Estimated by a model fitted to DFT

tetragonal TaP (001)/rock-salt MgO (100) interface
functional: surrogate r2SCAN+rVV10
remark: this method failed a lab check: work of separation
work of separation: 1.16 J/m²

hexagonal BN (0001)/tetragonal HgCdTe2 (112) [zincblende (110)] interface
functional: surrogate r2SCAN+rVV10
work of separation: 0.22 J/m²

cubic ScPt3 (111)/rock-salt NdS (100) interface
functional: surrogate r2SCAN+rVV10
work of separation: 2.26 J/m²

orthorhombic VB (010)/orthorhombic LaRh (111) interface
functional: surrogate r2SCAN+rVV10
work of separation: 3.65 J/m²